Approximate values from a learned model for known or invented materials (not simulated directly)

## P2 Ra1 Se8 Zr1 (#12)
ML-r²SCAN results
hole mass: 1.1 m_e

## Hf1 Rb2 S1 Te4 (#194)
ML-r²SCAN results
hole mass: 0.6 m_e

## O6 Ru1 Sr2 Tl1 (#14)
ML-r²SCAN results
hole mass: 2.3 m_e

## F5 Rb1 Zn2 (#71)
ML-r²SCAN results
hole mass: 4 m_e

## RbBiTe2 (R-3m)
ML-r2SCAN+rVV10 results
hole mass: 1.3 m_e

## Al21 B5 Cr3 N3 O39 (#14)
ML-r²SCAN results
hole mass: 19 m_e

## Ba1 Gd2 I4 K1 N1 O1 (#12)
an ML model of a calculation of effective masses (r2SCAN on HSE06's structure, without spin-orbit coupling) results
mean hole mass: 2.7 mₑ

## Al4 N10 W3 Y2 (#146)
ML-r²SCAN results
hole mass: 0.9 m_e